HfNiAu2 in Pmmn, (011) surface by ML-DFT-r2SCAN => work function φ 4.75 eV
rhombohedral Zn2Si3 in R3m by ML-DFT-r2SCAN => average linear thermal expansivity at room temperature 8.9 ppm/°C
Ge/AlAs0.625P0.375 heterojunction on a (001) GaP substrate by ML-HSE06 + spin-orbit coupling (remark: this method failed a lab check) => CBO (AlAs0.625P0.375 − Ge) -0.38 eV
Zn4CrS5 in Cm by ML-DFT-r2SCAN => compression modulus 71 GPa
hexagonal UScNi6 in P-6m2 by ML-DFT-PBEsol => compression modulus 185 GPa
Rh2O3(II)-type gallium oxide, vacant oxygen site (VO), in the growth that favours it most by ML-r²SCAN with HSE06 band edges (remark: further charges may be stable) => E_form (E_F at midgap) -0.44 eV
hexagonal BaHfSi3O9 in P-6c2, gallium substituting for hafnium (GaHf), in the growth that favours it most by ML-r²SCAN with HSE06 band edges (remark: further charges may be stable) => E_form (E_F at midgap) 0.27 eV
a-Zr–Ta–Si (73 at.% Zr, 16 at.% Ta and 11 at.% Si) by ML-DFT-r2SCAN (remark: a learned potential made the glass; the modulus is about 15% above a fully relaxed glass's) => E-modulus 88 GPa
melt-quenched amorphous Ge–Sb–Te–Se (19 at.% Ge, 16 at.% Sb, 7 at.% Te and 58 at.% Se) by ML-DFT-HSE06 (remark: a learned potential made the glass) => estimated electronic band gap ignoring tail states 2.11 eV
MgS0.875Te0.125/Si on Si0.3125Ge0.6875(001) by ML-HSE06 + spin-orbit coupling (remark: this method failed a lab check) => VBO (MgS0.875Te0.125 − Si) -1.35 eV
orthorhombic YZrO2N in Pnma by ML-DD-RSH-CAM with spin-orbit coupling => estimated E_gap 3.52 eV
tetragonal PdCd8Al7Si16P32 in I-4 by ML-DFT-HSE06 => estimated E_gap 0.52 eV
bilayer of Na2MgSe2O6(H2O)2 by ML-r²SCAN+rVV10 (remark: this method failed a lab check) => W_sep 0.363 J m⁻²
triclinic Be5SiP2 in P1 by ML-r²SCAN+rVV10 => ΔH_f -0.11 eV atom⁻¹
V3Ir contact to 6H-SiC(000-1) by ML-r²SCAN with HSE06 band edges (remark: this method failed a lab check) => n-type Schottky barrier 1.21 eV
monoclinic TaAsO4 in P21/c, arsenic interstitial (As_i) by ML-DD-RSH-CAM (remark: further charges may be stable) => E(+1/0) - E_VBM 3.79 eV
SrZr0.75Ge0.25O3/La0.5Y0.5ScO3 heterojunction on a (001) LaAl0.75Sc0.25O3 substrate by an ML model of a dielectric-dependent hybrid + spin-orbit coupling (remark: this method failed a lab check) => VBO (SrZr0.75Ge0.25O3 − La0.5Y0.5ScO3) -0.52 eV
MnCoFeO6 in P42nm by ML-r²SCAN+U => hole effective mass 2.37 mₑ
monoclinic Mg15YbO4H24 in Cm by ML-PBE0 => estimated E_gap 2.38 eV
tetragonal MnCoNi2 in P4/mmm by ML-DFT-r2SCAN => room-temperature resistivity 4.7 μΩ cm
tetragonal Mg5Zn5Cr5Pd2Pt3 in P4/mmm by ML-DFT-r2SCAN => plasma frequency ω_p 3.38 eV
orthorhombic K8Sb2S in Immm by ML-DFT-r2SCAN => compression modulus 14.6 GPa
amorphous Y62S38 oxynitride with 16% N by an ML model of a learned potential => density ρ 4.56 g/cm^3
tetragonal V6SnSeN9 in P4/nmm by ML-DFT-HSE06 => estimated E_gap 0.00 eV